Predictions of a model fitted to DFT for materials that may not exist (not first-principles results)

| formula | symmetry | functional | magnetisation μ_0M [T] |
|---|---|---|---|
| triclinic Ba₆Ce₂ScMnS₁₂ | P1̄ | ML-r2SCAN+rVV10 | 0.097 |
| hexagonal Zn₂Co₃Ni₃ | P6₃/mmc | ML-r2SCAN | 0.837 |
| hexagonal Al₃Ir₃SiP₂ | P6̄2m | ML-r2SCAN | 0.033 |
| orthorhombic Ni₂(TeO₃)F₂ | Pnma | ML-r2SCAN+U | 0.003 |
| trigonal La₂MnScSi₂ | P3̄m1 | ML-r2SCAN | 0.199 |
| rhombohedral Rb₂CeYS₄ | R3̄m | ML-r2SCAN | 0.046 |
| monoclinic Y₄CoRh | C2/c | ML-r2SCAN | 0.023 |
| tetragonal Hf₄CrFeC₄H₂ | P4mm | ML-r2SCAN | 0.009 |